Predictions of a model fitted to DFT for known or invented materials (not calculations):

Formula & Space group & System & Functional & Formation energy of a pair of neighbouring anti-site defects [eV] \\
\hline
BaCu2S2 & Fddd & one copper and one sulfur atom with their lattice sites swapped, charge: 0 & ML-r²SCAN+rVV10 & 3.7 \\
YRu2Cu2C & I4/mmm & one copper and one ruthenium atom with their lattice sites swapped, charge: 0 & ML-r²SCAN & 0.7 \\
Ag2Bi & Pnma & Bi and Ag on each other's sites, charge: 0 & ML-r²SCAN & 0.9 \\
CaCo3Rh4O12 & Im-3 & Co and Ca on each other's sites, charge: 0 & ML-r²SCAN+U & 2.7 \\
Ca3Al4Zn6Ni4Sn2 & P-4m2 & one tin and one zinc atom with their lattice sites swapped, charge: 0 & ML-r²SCAN & 0.0 \\
LaSnSi & Pnma & Sn and Si on each other's sites, charge: 0 & ML-r²SCAN & 0.3 \\
CrTiO5 & Pnma & Cr and Ti on each other's sites, charge: 0 & ML-r²SCAN & 1.7 \\
C8H10N2 & P21/c & one hydrogen and one carbon atom with their lattice sites swapped, charge: 0 & ML-r²SCAN & 0.7 \\
Ho2Ir3In5 & Ibam & Ir and In on each other's sites, charge: 0 & ML-r²SCAN & 1.5 \\
In4BiP3 & Amm2 & one phosphorus and one indium atom with their lattice sites swapped, charge: 0 & ML-r²SCAN+rVV10 & 2.7 \\
C3H3O3F4 & C2/c & one oxygen and one carbon atom with their lattice sites swapped, charge: 0 & ML-r²SCAN & 3.3 \\
BaPdSbO6 & P312 & one palladium and one antimony atom with their lattice sites swapped, charge: 0 & ML-r²SCAN & 0.6 \\
CaCO3 & P321 & one carbon and one calcium atom with their lattice sites swapped, charge: 0 & ML-r²SCAN & 5.3 \\
Ca2Mg6Sc3ZnAu4 & Pc & one calcium and one zinc atom with their lattice sites swapped, charge: 0 & ML-r²SCAN & 1.2 \\
Mg2HgZnSe4 & I-42m & one mercury and one magnesium atom with their lattice sites swapped, charge: 0 & ML-r²SCAN & 0.0 \\
Ni2SrSi2O7 & P-421m & one strontium and one silicon atom with their lattice sites swapped, charge: 0 & ML-r²SCAN & 5.4 \\
HfCu4Si & F-43m & Cu and Si on each other's sites, charge: 0 & ML-r²SCAN & 0.5 \\
Hg2GeSe4 & I-4 & Ge and Se on each other's sites, charge: 0 & ML-r²SCAN & 2.8 \\
Sc6Cu6Hg3Ge3Te20 & R32 & one mercury and one copper atom with their lattice sites swapped, charge: 0 & ML-r²SCAN+rVV10 & 0.1 \\
LaCrTi2 & Cmcm & one chromium and one titanium atom with their lattice sites swapped, charge: 0 & ML-r²SCAN & 0.5 \\
Ni3In2Sn & P-6m2 & one tin and one nickel atom with their lattice sites swapped, charge: 0 & ML-r²SCAN & 2.0 \\
Mg3Au4In7 & C2/m & Mg and In on each other's sites, charge: 0 & ML-r²SCAN & 0.1 \\
ZrBe2 & P6/mmm & one beryllium and one zirconium atom with their lattice sites swapped, charge: 0 & ML-r²SCAN & 4.1 \\
Cu2TiO4 & P2/m & Ti and Cu on each other's sites, charge: 0 & ML-r²SCAN & 1.0 \\